Within an ML model of a dielectric-dependent hybrid+SOC, a PbTi0.5Zr0.5O3/SrTi0.25Zr0.75O3 heterostructure, (001) orientation, at the in-plane lattice constant of KTa0.5Nb0.5O3 (remark: this method failed a lab check) is found to have a valence band offset ΔEv (positive if lower in SrZr0.75Ti0.25O3) of 1.3 eV.

a SrSn0.5Zr0.5O3/Sr0.5Pb0.5Hf0.75Ti0.25O3 heterostructure, (001) orientation, at the in-plane lattice constant of KNbO3 was studied in an ML model of a dielectric-dependent hybrid+SOC (remark: this method failed a lab check), where its valence band offset ΔEv (positive if lower in Sr0.5Pb0.5Hf0.75Ti0.25O3) equals -1.5 eV.

a PbGe0.75Zr0.25O3/Pb0.5Ba0.5HfO3 heterostructure, (001) orientation, at the in-plane lattice constant of Ba0.5Pb0.5HfO3 was studied in an ML model of a dielectric-dependent hybrid+SOC (remark: this method failed a lab check), where its valence band offset ΔEv (positive if lower in Ba0.5Pb0.5HfO3) equals 0.3 eV.

β-Al1.25In0.5Ga0.25O3/β-AlIn0.5Ga0.5O3 on β-Al1.25Ga0.75O3(010) was studied in an ML model of a dielectric-dependent hybrid+SOC (remark: this method failed a lab check), where its valence band offset ΔEv (positive if lower in β-AlIn0.5Ga0.5O3) equals -0.1 eV.

Within an ML model of a dielectric-dependent hybrid+SOC, a KNb0.5Ta0.5O3/Y0.5La0.5ScO3 heterostructure, (001) orientation, at the in-plane lattice constant of K0.5Ag0.5NbO3 (remark: this method failed a lab check) is found to have a valence band offset ΔEv (positive if lower in La0.5Y0.5ScO3) of 0.0 eV.

a β-Al0.25In0.25Ga1.5O3/β-Ga0.75Al1.25O3 heterostructure, (−201) orientation, at the in-plane lattice constant of β-Al1.25In0.25Sc0.5O3 was studied in an ML model of a dielectric-dependent hybrid+SOC (remark: this method failed a lab check), where its valence band offset ΔEv (positive if lower in β-Al1.25Ga0.75O3) equals 0.4 eV.

Within an ML model of a dielectric-dependent hybrid+SOC, KTa0.5Sb0.5O3/Sr0.5Pb0.5TiO3 on Ba0.5Pb0.5TiO3(001) (remark: this method failed a lab check) is found to have a valence band offset ΔEv (positive if lower in Sr0.5Pb0.5TiO3) of -1.5 eV.

Within an ML model of a dielectric-dependent hybrid+SOC, a CaTi0.5Sn0.5O3/BiSc0.75Al0.25O3 heterostructure, (001) orientation, at the in-plane lattice constant of SrHf0.25Ti0.75O3 (remark: this method failed a lab check) is found to have a valence band offset ΔEv (positive if lower in BiAl0.25Sc0.75O3) of -1.4 eV.